These calculated values have been blurred a little, so none is exact

compound & symmetry & case & method & remark & result \\
\hline
wurtzite GaN & - & C_N-Mg_Ga pair & approximate HSE06 & the host may rearrange around C_N(+3) & binding energy of the complex formed via C_N(+3) + Mg_Ga(-1) → C_N–Mg_Ga(+2) 2.08 eV \\
Hf0.5Zr0.5O2 in hafnia's polar orthorhombic form, with Hf and Zr in alternate (001) planes & - & nitrogen substituting for oxygen beside lanthanum in place of one hafnium atom & approximate HSE06 & - & binding energy (positive if they attract) (between neutral defects) 1.61 eV \\
β-Ga2O3 & - & one Hf atom in place of a host Ga atom immediately neighbouring the Li-on-Ga substitution & approximate HSE06 & - & binding energy for Hf_Ga(+1) + Li_Ga(0) → Hf_Ga–Li_Ga(+1) 0.11 eV \\
4H-SiC & - & complex of an extra O atom between lattice sites and substitutional Ge on the Si site at nearest-neighbour separation & approximate HSE06 & - & binding energy (positive if they attract) (Fermi level at mid-gap) -0.39 eV \\
monoclinic HfO2 & - & complex of aluminum substituting for hafnium and a barium atom occupying a hafnium site & approximate HSE06 & the host may rearrange around Al_Hf–Ba_Hf(0); the host may rearrange around Ba_Hf(0) & stabilization energy of the pair in Al_Hf(0) + Ba_Hf(0) → Al_Hf–Ba_Hf(0) 2.04 eV \\
HfSiO4 & I41/amd & complex of substitutional B on the Si sublattice and F replacing an O atom & approximate HSE06 & - & binding energy of the 0 complex 1.65 eV \\
rhombohedral LaAlO3 & - & complex of magnesium substituting for aluminum and a vacancy on the lanthanum site & approximate HSE06 & - & binding energy for Mg_Al(-1) + v_La(-3) → Mg_Al–v_La(-4) -0.12 eV \\
monoclinic ZrO2 & - & nearest-neighbor pair of Y in place of one Zr atom and C replacing an O atom & approximate HSE06 & - & binding energy (attraction positive) for C_O(0) + Y_Zr(-1) → C_O–Y_Zr(-1) 0.06 eV \\
diamond cubic Si & Fd-3m & C on Si's site next to interstitial Cl & approximate HSE06 & the host may rearrange around C_Si–Cl_i(0) & binding energy (positive if they attract) (between neutral defects) 0.43 eV \\
germanium & - & P on Ge's site next to interstitial H & approximate HSE06 & - & reaction energy gain for P_Ge(+1) + H_i(-1) → P_Ge–H_i(0) 0.97 eV \\
wurtzite ZnO & - & nearest-neighbor pair of a vacancy on the Zn site and an In_Zn substitution & approximate HSE06 & - & Fermi-level-dependent binding energy at the valence band's top -0.44 eV \\
MgO & Fm-3m & Ga on Mg's site next to Li on Mg's site & approximate HSE06 & - & binding energy (positive if they attract) (Fermi level at mid-gap) 0.51 eV \\